Machine-learning estimates for known or invented materials (not first-principles results)

Compound; Symmetry; Case; Functional; Remark; Result
Al2CoS4; I-4; -; ML-DFT-r2SCAN; -; m_h 5.5 m0
cubic SnF3(100) covered by tetragonal Ba2ZnN2(001); -; -; ML-r2SCAN+rVV10; this method failed a lab check; work of separation 1.45 J/m^2
amorphous In0.76Si0.14Al0.1O1.57; -; -; ML-r2SCAN+rVV10; a learned potential made the glass; Young's modulus (Y) 104 GPa
C-doped hcp-Co at 700 K; -; -; ML-DFT-r2SCAN; -; grain boundary segregation free energy -0.55 eV
spinel ZnCr2O4(111) contacted by fcc Ag(100); -; -; ML-r2SCAN+rVV10 with HSE06 band edges; this method failed a lab check; electron barrier height 2.28 eV
AuLaBaSeS2; Cmcm; F_Se defect, under the most favorable growth conditions for the defect; ML-r2SCAN+rVV10 with HSE06 band edges; further charges may be stable; defect formation enthalpy with the Fermi energy at midgap 2.03 eV
Pb3Sn9CoNpKS15; P4/mmm; -; ML-r2SCAN+rVV10; -; m_h 0.40 m0
Pb15AgTe24(012) surface; P1; -; ML-DFT-r2SCAN; -; work function φ 5.00 eV
amorphous Zr0.46Al0.35Ga0.14Ti0.05O1.755; -; -; ML-r2SCAN+rVV10; a learned potential made the glass; formation energy -3.29 eV/atom
GaSb/In0.3125Ga0.6875As0.5625Sb0.4375 on In0.625Al0.375As(110); -; -; ML-HSE06+SOC; this method failed a lab check; VBM of GaSb relative to In0.3125Ga0.6875As0.5625Sb0.4375 0.41 eV
Al4Rh3Si4(10-1) surface; P2/m; -; ML-DFT-r2SCAN; -; work function φ 4.45 eV
Ni2SnBi; Pmmn; -; ML-DFT-r2SCAN; -; modulus of rigidity 47.4 GPa
SrCa4Sb3O12; Im-3m; -; ML-DFT-r2SCAN; -; E_f -2.37 eV/atom
Rh4Cr7HfN4; Immm; -; ML-DFT-r2SCAN; -; modulus of rigidity 119 GPa
Al2Ba2O5; Ima2; aluminum–barium anti-site defect pair, charge: 0; ML-DFT-r2SCAN; -; E_f (close antisite pair) 3.96 eV
Hf3W(PSe4)6; R3; -; ML-DFT-r2SCAN; without LO-TO splitting; ω_max(Γ) 481 1/cm
Sr3MoO6; P21/c; (001) surface, from the bulk band edges; ML-DFT-HSE06; -; ionization energy 5.82 eV
Cs3NaTh2S6; C2/m; -; ML-r2SCAN+rVV10; -; bulk modulus K 36.4 GPa
HfAl3/InAlAs2(001) Schottky contact; -; -; ML-r2SCAN with HSE06 band edges; this method failed a lab check; electron barrier height 0.40 eV
amorphous Zr61Hf22Ti17 oxide; -; -; ML-DFT-r2SCAN; a learned potential made the glass; static k value 23.4
Ga4MnZnS8; C2; -; ML-DFT-r2SCAN; -; modulus of rigidity 27.9 GPa
VLi5O5; C2/m; B_O defect; ML-r2SCAN with HSE06 band edges; further charges may be stable; (+1/0) charge transition level above the VBM 2.53 eV
Sr4GaTe2Pd2Rh2; Ibam; -; ML-DFT-PBEsol; -; E_f -0.82 eV/atom
Im-3m W(110) on Cmcm Ta3N5(001); -; -; ML-r2SCAN+rVV10 with HSE06 band edges; this method failed a lab check; electron barrier height 0.10 eV
Sr4SF6; P63mc; -; ML-DFT-HSE06; -; ion-clamped dielectric constant 2.59
ErMnO3; P63cm; -; ML-r2SCAN+U; -; E_f -3.09 eV/atom
LaGaZn3; Cmcm; -; ML-r2SCAN+rVV10; -; intraband plasma frequency 4.77 eV
V2HgO6; P-31m; -; ML-GW (G0W0@HSE06); -; estimated band gap E_g 2.39 eV
orthorhombic BaB2Se6(001) covered by hexagonal PtSn(10-11); -; -; ML-r2SCAN+rVV10; this method failed a lab check; work of separation 0.79 J/m^2
Te2V2O11; P21/c; -; ML-DFT-HSE06; without LO-TO splitting; ω_max(Γ) 1005 1/cm
SrBiMn2O6; Cm; -; ML-DFT-HSE06; -; estimated band gap E_g 0.00 eV
PtCu3Zr4Mg; Pnma; -; ML-DFT-r2SCAN; -; estimated band gap E_g 0.00 eV